Estimated by a model fitted to DFT

Compound & Functional & Work of separation [J/m²] \\
\hline
P-6m2 MoP(0001) on P42/mnm IrO2(100) & estimated r²SCAN+rVV10 & 4.56 \\
Ti$_5$Al$_2$C$_3$(0001) [R$\bar{3}$m] with an yttrium dihydride (110) [Fm$\bar{3}$m] overlayer & estimated r²SCAN+rVV10 & 1.9 \\